Calculated results with some random noise added

According to approximate HSE06, the first-neighbour pair formed by one Li atom in place of a host Ga atom and one Sn atom in place of a host Ga atom in wurtzite GaN has a ε(+1/0) − E_V of 0.04 eV.
At the approximate HSE06 level, Ge on La's site next to Zr on La's site in hexagonal La2O3 (remark: Ge_La–Zr_La(0) has rearranged away from the named sites; the host may rearrange around Ge_La–Zr_La(0)) shows an energy of the 0/-2 transition above the valence band top of 4.2 eV.